Approximate values from a learned model for possibly hypothetical materials (not simulated directly).

Zn2GeSiAs4 (I-4, tetragonal) / ML-HSE06 with spin-orbit coupling where it matters, averaged at 300 K, over all directions / direction-averaged hole mass from HSE06 0.36 m_0
FeP2(010) contacted by Tm(0001) / ML-r2SCAN+rVV10 with HSE06 band edges (remark: this method failed a lab check; 4f levels left out) / E_c − E_F at the interface 0.40 eV